Surrogate-model predictions

ML-predicted r²SCAN+rVV10 gives trigonal Mg<sub>3</sub>Sb<sub>2</sub>(0001) grown on hexagonal BeO(10-10) a work of interfacial separation of 1 J/m^2.
ML-predicted r²SCAN+rVV10 predicts that orthorhombic PtSi(100) grown on cubic PbSe(100) (remark: this method failed a lab check: work of separation) has a work of interfacial separation of 1.1 J/m^2.
ML-predicted r²SCAN+rVV10 predicts that P-62m TaN(11-20) on P6/mmm TaB2(10-11) has a work of interfacial separation of 2.1 J/m^2.
ML-predicted r²SCAN+rVV10 gives P6/mmm LaGa2(10-11) on I4/mcm CuAl2(110) a work of interfacial separation of 2 J/m^2.
ML-predicted r²SCAN+rVV10 gives hexagonal Ru(10-10) grown on monoclinic Pd<sub>7</sub>Se<sub>2</sub>(001) a work of interfacial separation of 3.6 J/m^2.
ML-predicted r²SCAN+rVV10 gives NaCl-type HgPo(100) grown on B32 LiGa(110) a work of interfacial separation of 1.4 J/m^2.
ML-predicted r²SCAN+rVV10 gives hexagonal LaCu<sub>2</sub>(10-10) grown on orthorhombic Sc<sub>2</sub>Te<sub>3</sub>(001) (remark: this method failed a lab check: work of separation) a work of interfacial separation of 1.5 J/m^2.
ML-predicted r²SCAN+rVV10 predicts that chalcopyrite-type ZnSnSb<sub>2</sub>(110) grown on tetragonal CdZnTe<sub>2</sub>(100) [zincblende (110)] has a work of interfacial separation of 1 J/m^2.
ML-predicted r²SCAN+rVV10 predicts that A15 Nb<sub>3</sub>Au(110) grown on 3C-Ag(100) has a work of interfacial separation of 3 J/m^2.
ML-predicted r²SCAN+rVV10 gives cubic BeSe(110) grown on trigonal Mg<sub>3</sub>Nb<sub>6</sub>O<sub>11</sub>(11-20) a work of interfacial separation of 1 J/m^2.
ML-predicted r²SCAN+rVV10 predicts that tetragonal TaO<sub>2</sub>(100) grown on hexagonal V<sub>2</sub>AlC(0001) has a work of interfacial separation of 3.6 J/m^2.
ML-predicted r²SCAN+rVV10 predicts that A15 Cr<sub>3</sub>Si(110) grown on hexagonal Ti<sub>2</sub>InN(10-10) has a work of interfacial separation of 3.5 J/m^2.
ML-predicted r²SCAN+rVV10 predicts that cubic YP(100) grown on orthorhombic YCuS<sub>2</sub>(100) (remark: this method failed a lab check: work of separation) has a work of interfacial separation of 0.9 J/m^2.
ML-predicted r²SCAN+rVV10 predicts that hexagonal WN(10-10) grown on orthorhombic Bi<sub>2</sub>TeO<sub>5</sub>(100) (remark: this method failed a lab check: work of separation) has a work of interfacial separation of 0.7 J/m^2.
ML-predicted r²SCAN+rVV10 gives body-centered cubic K(100) grown on trigonal SrMg<sub>2</sub>As<sub>2</sub>(0001) (remark: this method failed a lab check: work of separation) a work of interfacial separation of 0.4 J/m^2.
ML-predicted r²SCAN+rVV10 predicts that tetragonal TaAs(103) grown on NaCl-type InTe(111) has a work of interfacial separation of 1.1 J/m^2.
ML-predicted r²SCAN+rVV10 predicts that P-3m1 CaMg2Bi2(0001) on R3m KNO3(11-20) has a work of interfacial separation of 0.6 J/m^2.
ML-predicted r²SCAN+rVV10 predicts that rhombohedral RbHoO<sub>2</sub>(10-14) grown on cubic ThO<sub>2</sub>(111) has a work of interfacial separation of 0.9 J/m^2.
ML-predicted r²SCAN+rVV10 gives Ru(0001) on Mo5Si3(101) (W5Si3 structure) (remark: this method has passed no lab check, and failed one on pairs that react) a work of separation (WoS) of 5.3 J/m^2.
ML-predicted r²SCAN+rVV10 predicts that P63/mmc MnBi(10-10) on P63/mmc Sr(0001) has a work of interfacial separation of 1.4 J/m^2.
ML-predicted r²SCAN+rVV10 predicts that tetragonal Hf<sub>3</sub>Te<sub>2</sub>(001) grown on tetragonal TiAl<sub>3</sub>(112) has a work of interfacial separation of 0.8 J/m^2.
ML-predicted r²SCAN+rVV10 gives cubic SrMg(100) grown on antifluorite Ir<sub>2</sub>P(100) a work of interfacial separation of 3.7 J/m^2.
ML-predicted r²SCAN+rVV10 predicts that tetragonal TiAlN<sub>2</sub>(001) [rock salt (100)] grown on tetragonal AgLaOS(102) (remark: this method failed a lab check: work of separation) has a work of interfacial separation of 1.6 J/m^2.
ML-predicted r²SCAN+rVV10 predicts that cubic Mo<sub>3</sub>Ga(111) grown on hexagonal Hf<sub>2</sub>S(10-10) has a work of interfacial separation of 3.1 J/m^2.